Estimated by a model fitted to DFT

A nearest-neighbor pair of Sn replacing a C atom and an Au_Si substitution in 4H-SiC was studied in surrogate HSE06 (remark: shallow levels aren't counted), where its energy of the -1/-2 transition above the valence band top equals 2.46 eV.
Within ML-estimated HSE06, a single Cu interstitial directly beside O at a site normally held by Ti in tetragonal SrTiO3 [I4/mcm] (remark: shallow levels aren't counted) is found to have a transition level above valence band (+2/+1) of 1.72 eV.
Within estimated HSE06, substitutional Mn on the Ga sublattice beside substitutional C on the O sublattice in β-Ga2O3 (remark: shallow levels aren't counted) is found to have a ε(+2/+1) referenced to the valence band edge of 2.54 eV.
Within ML-predicted HSE06, substitutional Sn on the La sublattice beside substitutional Ga on the La sublattice in rhombohedral LaAlO3 (remark: shallow levels aren't counted) is found to have a transition level for +2/+1 relative to the VBM of 0.16 eV.
Within ML-HSE06, the first-neighbour pair formed by Te occupying one O site and the Li interstitial in α-Al2O3 (remark: shallow levels aren't counted) is found to have a +3/+2 ionization level above the VBM of 1.4 eV.
The C_O-Cr_i complex in bixbyite In2O3 [Ia-3] was studied in ML-HSE06 (remark: shallow levels aren't counted), where its +5/+4 charge-state transition energy above the VBM equals 1.24 eV.
Al in place of one Si atom next to substitutional N on the O sublattice in α-quartz SiO2 [P3221] was studied in ML-estimated HSE06 (remark: shallow levels aren't counted), where its +2/+1 charge-state transition energy above the VBM equals 0.9 eV.
Interstitial Cl next to interstitial Cl in diamond was studied in ML-predicted HSE06 (remark: shallow levels aren't counted), where its thermodynamic charge transition level (+2/+1) from the valence band equals 1.36 eV.